Read every value below as a machine-learned estimate of what the stated method would give, not as a calculation or measurement. Some random noise has been added.

For the defect in germanium made by adding the Ta_i defect to a vacancy whose nearest neighbours include two In, the interstitial binding energy (relative to the existing neutral cluster and a distant neutral interstitial, positive if bound) at the estimated HSE06 level of theory is 2.5 eV.
For a single Zn atom replacing Si at an interface site in the La5Si3/Si(001) stack (remark: an idealized interface), estimated r2SCAN gives the segregation energy (negative when the best interface site is more stable than a site inside the semiconductor) as about -1.9 eV.
This section concerns one Bi atom in place of a host Sb atom and the Zr_i defect in adjacent positions in the zinc-blende GaSb lattice, whose neutral complex binding energy in estimated HSE06 is 0.9 eV.
For a system consisting of the 1NN complex of the F interstitial with the Ag interstitial in Si2N2O, the estimated HSE06 neutral complex binding energy is 4.15 eV.
The pairwise binding energy for ZnO containing Cr at an interstitial site and Ca on the Zn sublattice as nearest neighbours (remark: all defects neutral), according to estimated HSE06, is 0.24 eV.
The estimated HSE06 value of the neutral-pair binding energy for Bi occupying one O site and Ta substituting for Sc on neighbouring sites in bixbyite Sc2O3 is about 2.04 eV.
At the estimated HSE06 level, the defect-pair binding energy for the N_i defect and one As atom in place of a host S atom side by side in WS2 (P63/mmc) (remark: all defects neutral) is 0.84 eV.
Density functional theory with estimated r2SCAN puts the segregation energy (energy change on moving the dopant from inside the semiconductor to its most stable interface site) for the Cu interstitial at the plane of contact between LaSi2 (ThSi2 type) and SiGe(001) (remark: an idealized interface) at -1.8 eV.
The estimated HSE06 data give the defect-pair binding energy for the P_O substitutional defect and substitutional Ag on the Ga site in adjacent positions in the crystalline InGaZnO4, with Ga and Zn ordered in rows lattice (remark: all defects neutral) as 1.1 eV.
For EuSi2 on Si(001) with substitutional Be at the interface (remark: an idealized interface), the minimum segregation energy (interface minus semiconductor interior, at the most favourable site) at the estimated r2SCAN level of theory is about -1.8 eV.
Turning to one Te atom in place of a host O atom in the first coordination shell of the Ru-on-Si substitution in ZrSiO4 (I41/amd), the estimated HSE06 pair dissociation energy (energy needed to split the neutral pair into isolated neutral defects) amounts to 2.41 eV.
The estimated HSE06 value of the pair dissociation energy (energy needed to split the neutral pair into isolated neutral defects) for F occupying one O site directly beside the Au_i defect in zircon, ZrSiO4 is 2.41 eV.
The estimated r2SCAN result for the segregation energy per dopant atom of one B atom in an interstitial position in the interfacial region of VSi2 (CrSi2 type)/Si(110) (remark: an idealized interface) is -3.44 eV.
In this work, the incremental interstitial binding energy for the vacancy-dopant cluster N3V in germanium with interstitial Ni attached (remark: all defects neutral) at the estimated HSE06 level is about 1.48 eV.
For a system consisting of the 1NN complex of Se substituting for Ge with substitutional vanadium on the Ge site in germanium (remark: all defects neutral), the estimated HSE06 binding energy is 1.5 eV.
Estimated r2SCAN puts the segregation energy (best interface site versus semiconductor bulk, negative values favour pile-up) for the Hf interstitial at the interface that Si(001) forms with Pt2Sn3 (relaxed from COD 1522860) (remark: an idealized interface) at -2.5 eV.
With estimated HSE06, the association energy (energy released on pairing, with all species neutral) for a complex of Sb occupying one Si site and a substitutional Ni atom at nearest-neighbour separation in silicon is 1.23 eV.
